Surrogate-model predictions

With estimated HSE06, we obtain for the Cl$_\text{O}$–K$_\text{i}$ pair in monoclinic Ga$_{2}$O$_{3}$ an E$_{b}$ for Fermi level at the host's own trapped hole's level (> 0 is attractive) of -0.37 eV.
With ML-estimated r2SCAN, we obtain for diffusion of interstitial platinum in Al$_{2}$O$_{3}$ in R-3c (corundum, q=+1) a migration barrier of 1.76 eV.
Calculations on Y on Hf's site next to interstitial N in monoclinic HfO2 in P21/c with estimated HSE06 yield an E$_{b}$ for neutral defects (> 0 is attractive) of 2.6 eV.
With ML-HSE06, we obtain for a vacancy of Zr next to interstitial vanadium (V, which isn't a vacancy) in monoclinic ZrO2 in P21/c an E$_{b}$ for V$_\text{Zr}$ (q = -1) + vanadium$_\text{i}$ (q = +3) ⇌ (V$_\text{Zr}$-vanadium$_\text{i}$) (q = +2) (> 0 is attractive) of 3.22 eV.
With ML-HSE06, we obtain for the Fe$_\text{Ga}$–N$_\text{P}$ pair in zinc blende GaP in F-43m (remark: shallow levels aren't counted) a (-1/0) level relative to the valence band maximum of 0.71 eV.
With ML-predicted HSE06, we obtain for the Li$_\text{Sn}$–Nb$_\text{Sn}$ pair in rutile SnO$_{2}$ (remark: shallow levels aren't counted) a (0/+1) level relative to the valence band maximum of 0.49 eV.
Calculations on Ag on Zn's site next to interstitial Cu in wurtzite ZnO in P63mc with ML-predicted HSE06 yield an E$_{b}$ for Ag$_\text{Zn}$ (q = 0) + Cu$_\text{i}$ (q = +1) ⇌ (Ag$_\text{Zn}$-Cu$_\text{i}$) (q = +1) (> 0 is attractive) of 1.21 eV.
Calculations on C migration by the vacancy mechanism in AlAs in F-43m (zinc-blende, on As's site, paired with a vacancy of As, charge -2) with surrogate r2SCAN yield a migration barrier of 2.56 eV.
Calculations on Au on C's site next to interstitial Ni in 4H-SiC in P63mc with ML-estimated HSE06 (remark: shallow levels aren't counted) yield a (-1/0) level relative to the valence band maximum of 1.58 eV.
Calculations on As on N's site next to Ti on Ga's site in wurtzite GaN in P63mc with ML-HSE06 yield an E$_{b}$ for As$_\text{N}$ (q = 0) + Ti$_\text{Ga}$ (q = 0) ⇌ (As$_\text{N}$-Ti$_\text{Ga}$) (q = 0) (> 0 is attractive) of 0.29 eV.
With ML-estimated HSE06, we obtain for the Li$_\text{Hf}$–Li$_\text{Zr}$ pair in HfZrO$_{4}$ in Pc (ordered alloy structure) (remark: shallow levels aren't counted) a (-2/-1) level relative to the valence band maximum of 1.38 eV.
Calculations on the In$_\text{B}$–Sr$_\text{B}$ pair in zinc blende BAs with ML-HSE06 (remark: shallow levels aren't counted) yield a (0/+1) level relative to the valence band maximum of 0.62 eV.
With ML-predicted HSE06, we obtain for the Cl$_\text{Ge}$–H$_\text{i}$ pair in diamond-cubic Ge in Fd-3m an E$_{b}$ for Cl$_\text{Ge}$ (q = +1) + H$_\text{i}$ (q = -1) ⇌ (Cl$_\text{Ge}$-H$_\text{i}$) (q = 0) (> 0 is attractive) of 1.89 eV.
Calculations on the C$_\text{O}$–P$_\text{O}$ pair in α-quartz SiO$_{2}$ in P3$_{2}$21 with ML-HSE06 yield an E$_{b}$ for neutral defects (> 0 is attractive) of 3.02 eV.
Calculations on the Sc$_\text{Mg}$–K$_\text{i}$ pair in MgO in Fm-3m with ML-estimated HSE06 (remark: shallow levels aren't counted) yield a (0/+1) level's depth below the conduction band minimum of 0.37 eV.
Calculations on the Sn$_\text{Al}$–Na$_\text{i}$ pair in wurtzite AlN in P6$_{3}$mc with estimated HSE06 (remark: shallow levels aren't counted) yield a (-2/-1) level relative to the valence band maximum of 5.5 eV.